ZrP₃ bilayer by ML-r2SCAN+rVV10 (remark: this method failed a lab check) → ideal work of separation 0.408 J m⁻²